Surrogate-model predictions

{"compound": "wurtzite ZnO", "space_group": "P63mc", "system": "complex of Si substituting for O and a Cr atom at an interstitial site", "method": "ML-HSE06", "complex binding energy, Si_O(0) + Cr_i(+2) → Si_O–Cr_i(+2) [eV]": 1.12}
{"compound": "zinc-blende AlAs", "system": "1NN complex of substitutional Ca on the Al site with an empty As lattice site", "method": "ML-HSE06", "binding energy (positive if they attract) (Ca_Al(-1) + v_As(+3) → Ca_Al–v_As(+2)) [eV]": 2.08}
{"compound": "zinc-blende GaAs", "space_group": "F-43m", "system": "Cl substituting for As next to Mg substituting for Ga", "method": "ML-predicted HSE06", "reaction energy gain for Cl_As(0) + Mg_Ga(-1) → Cl_As–Mg_Ga(-1) [eV]": 0.76}
{"compound": "rutile SnO2", "system": "complex of In at a Sn site and Zr on the Sn site", "method": "ML-estimated HSE06", "binding energy associated with In_Sn(+1) + Zr_Sn(0) → In_Sn–Zr_Sn(+1) [eV]": 0.33}
{"compound": "monoclinic HfO2", "system": "manganese atom occupying a hafnium site paired with tantalum on the hafnium site", "method": "estimated HSE06", "binding energy for Mn_Hf(-2) + Ta_Hf(+1) → Mn_Hf–Ta_Hf(-1) [eV]": 0.66}
{"compound": "α-Al2O3", "system": "substitutional As on the O site immediately neighbouring one Y atom in place of a host Al atom", "method": "surrogate HSE06", "reaction energy gain for As_O(+1) + Y_Al(0) → As_O–Y_Al(+1) [eV]": 0.57}
{"compound": "wurtzite GaN", "space_group": "P63mc", "system": "single Be atom replacing Ga in the first coordination shell of Re on the Ga sublattice", "method": "estimated HSE06", "binding energy (positive if they attract) (Be_Ga(-1) + Re_Ga(0) → Be_Ga–Re_Ga(-1)) [eV]": 0.19}
{"compound": "tungstenite (WS2)", "space_group": "P63/mmc", "system": "Cu_W-Cr_i pair", "method": "surrogate HSE06", "binding energy of the -1 complex [eV]": 2.66}
{"compound": "bixbyite In2O3", "space_group": "Ia-3", "system": "C on the O sublattice and Sc occupying one In site side by side", "method": "ML-predicted HSE06", "energy lowering upon pairing, C_O(+6) + Sc_In(0) → C_O–Sc_In(+6) [eV]": 0.45}
{"compound": "hafnon, HfSiO4", "system": "Mn on Si's site next to Y on Hf's site", "method": "ML-HSE06", "binding energy (attraction positive) for Mn_Si(-1) + Y_Hf(-1) → Mn_Si–Y_Hf(-2) [eV]": -0.18}
{"compound": "α-quartz SiO2", "system": "Ge_Si substitution paired with interstitial copper", "method": "estimated HSE06", "binding energy for Ge_Si(0) + Cu_i(+2) → Ge_Si–Cu_i(+2) [eV]": 0.04}
{"compound": "wurtzite AlN", "space_group": "P63mc", "system": "extra, interstitial N atom beside Ca at an Al site", "method": "ML-HSE06", "reaction energy gain for Ca_Al(-1) + N_i(0) → Ca_Al–N_i(-1) [eV]": 0.52}
{"compound": "ZB InP", "system": "P on the In sublattice directly beside Sr occupying one In site", "method": "ML-estimated HSE06", "binding energy, neutral complex from neutral partners [eV]": 1.75}
{"compound": "MgO", "space_group": "Fm-3m", "system": "Al-on-Mg substitution with the Sn-on-Mg substitution as its nearest neighbour", "method": "ML-predicted HSE06", "binding energy of the +1 complex [eV]": 0.15}
{"compound": "silicon", "system": "Ag on the Si sublattice with an interstitial Cl atom as its nearest neighbour", "method": "ML-estimated HSE06", "pair binding energy at total charge +1 [eV]": 0.87}
{"compound": "β-Ga2O3", "system": "P_O-Si_Ga pair", "method": "surrogate HSE06", "binding energy evaluated at the conduction band's bottom [eV]": 0.35}
{"compound": "CaF2", "space_group": "Fm-3m", "system": "1NN complex of the B-on-Ca substitution with N at an interstitial site", "method": "ML-predicted HSE06", "pair binding energy (B_Ca(-1) + N_i(-1) → B_Ca–N_i(-2)) [eV]": 1.35}
{"compound": "zinc-blende GaSb", "system": "Mg substituting for Ga directly beside substitutional Sc on the Ga site", "method": "ML-predicted HSE06", "binding energy with pair and constituents neutral [eV]": 0}
{"compound": "4H-SiC", "system": "Ge on C's site next to Sc on Si's site", "method": "estimated HSE06", "E_B (neutral) [eV]": 0.53}
{"compound": "diamond", "system": "substitutional O on the C site in the first coordination shell of the Sb_C substitutional defect", "method": "surrogate HSE06", "pair binding energy (O_C(-1) + Sb_C(+1) → O_C–Sb_C(0)) [eV]": 4.61}
{"compound": "rhombohedral perovskite LaAlO3", "system": "Lu-on-La substitution paired with Ge occupying one La site at nearest-neighbour distance", "method": "ML-predicted HSE06", "neutral binding energy [eV]": 0.03}
{"compound": "h-BN", "space_group": "P63/mmc", "system": "Nb_B substitutional defect paired with interstitial Be at nearest-neighbour distance", "method": "ML-HSE06", "binding energy of the pair in charge state +1 [eV]": 2.51}
{"compound": "β-Si3N4", "system": "nearest-neighbor pair of a H atom at an interstitial site and Ca at a Si site", "method": "ML-HSE06", "binding energy of the neutral pair [eV]": 4.57}
{"compound": "zinc-blende GaP", "space_group": "F-43m", "system": "complex of a missing P atom and an extra, interstitial Cu atom", "method": "ML-HSE06", "complex binding energy, v_P(-1) + Cu_i(0) → v_P–Cu_i(-1) [eV]": 1.89}